Surrogate-model predictions

With surrogate r2SCAN+rVV10, we obtain for a K(110)/LaRh2(100) stack a work of separation W_sep of 1 J m-2.
With surrogate r2SCAN+rVV10, we obtain for I4/mcm Ta5Si3(110) on Pm-3n Mo3Ge(110) a work of separation W_sep of 5.3 J m-2.
With surrogate r2SCAN+rVV10, we obtain for a TbTe(100)/Ir3Si(001) stack a work of separation W_sep of 2.9 J m-2.
Calculations on P-3m1 Zr5Te6(11-20) on Im-3m Ta(110) with surrogate r2SCAN+rVV10 yield a work of separation W_sep of 2.8 J m-2.
Calculations on a VIr3(110)/LaGaO3(100) stack with surrogate r2SCAN+rVV10 (remark: this method failed a lab check: work of separation) yield a work of separation W_sep of 2.8 J m-2.
Calculations on a SrGa2Te4(010)/BAs(111)B stack with surrogate r2SCAN+rVV10 yield a work of separation W_sep of 0.6 J m-2.
Calculations on a Pd(110)/Sr3Ti2O7(001) stack with surrogate r2SCAN+rVV10 (remark: this method failed a lab check: work of separation) yield a work of separation W_sep of 1.7 J m-2.
With surrogate r2SCAN+rVV10, we obtain for a Ga(001)/As2Te3(001) stack (remark: this method failed a lab check: work of separation) a work of separation W_sep of 0.5 J m-2.
With surrogate r2SCAN+rVV10, we obtain for a CuAu3(111)/Bi(01-12) stack a work of separation W_sep of 1.3 J m-2.
Calculations on Fd-3m ZrMo2(111) on I4/mmm TiAl3(001) with surrogate r2SCAN+rVV10 yield a work of separation W_sep of 4.6 J m-2.
With surrogate r2SCAN+rVV10, we obtain for a HfIr3(110)/ZnSe(100) stack (remark: this method failed a lab check: work of separation) a work of separation W_sep of 2.2 J m-2.
Calculations on Pnma FeB(110) on Fm-3m Ag(111) with surrogate r2SCAN+rVV10 yield a work of separation W_sep of 2.1 J m-2.
Calculations on a TiAl3(101)/MgBr2(0001) stack with surrogate r2SCAN+rVV10 (remark: this method failed a lab check: work of separation) yield a work of separation W_sep of 0.3 J m-2.
Calculations on a Sc5Ge3(10-10)/CaZrO3(001) stack with surrogate r2SCAN+rVV10 (remark: this method failed a lab check: work of separation) yield a work of separation W_sep of 2.2 J m-2.
Calculations on a Ru(0001)/IrGe(011) stack with surrogate r2SCAN+rVV10 yield a work of separation W_sep of 3.7 J m-2.
With surrogate r2SCAN+rVV10, we obtain for a Fe(100)/SrAg5(11-21) stack a work of separation W_sep of 2.1 J m-2.
Calculations on a Ta2C(0001)/TiSb2(112) stack with surrogate r2SCAN+rVV10 yield a work of separation W_sep of 3.7 J m-2.
Calculations on Pm-3m YMg(100) on Pnma CaTiO3(010) with surrogate r2SCAN+rVV10 (remark: this method failed a lab check: work of separation) yield a work of separation W_sep of 3.6 J m-2.
With surrogate r2SCAN+rVV10, we obtain for a MoP(0001)/ZnAl2Te4(100) stack (remark: this method failed a lab check: work of separation) a work of separation W_sep of 2.1 J m-2.
Calculations on a Be(0001)/Ca2AsI(0001) stack with surrogate r2SCAN+rVV10 (remark: this method failed a lab check: work of separation) yield a work of separation W_sep of 0.2 J m-2.
Calculations on an YAg(110)/Rb2ZnCl4(010) stack with surrogate r2SCAN+rVV10 (remark: this method failed a lab check: work of separation) yield a work of separation W_sep of 0.5 J m-2.
Calculations on a HfMo2(110)/MgAg(110) stack with surrogate r2SCAN+rVV10 yield a work of separation W_sep of 2.9 J m-2.
With surrogate r2SCAN+rVV10, we obtain for an YSi(001)/RuAl(110) stack a work of separation W_sep of 3 J m-2.
Calculations on a Pd3S(001)/Cd(0001) stack with surrogate r2SCAN+rVV10 yield a work of separation W_sep of 2.4 J m-2.